Q: What does ML-r2SCAN give for BaNiSnGe (R3m)?
A: The Debye-averaged speed of sound is 2.33 km s⁻¹.

Q: What does ML-r2SCAN give for hexagonal Nb2V3Si (P6_3/mmc, no. 194)?
A: The Debye-averaged speed of sound is 3.56 km s⁻¹.

Q: What does ML-r2SCAN give for Y6Co2Si8Ni17 (Amm2)?
A: The Debye-averaged speed of sound is 3.66 km s⁻¹.

Q: What does ML-r²SCAN+U give for Ca3LaFe4Te12 (Im-3m)?
A: The Debye-averaged speed of sound is 2.03 km s⁻¹.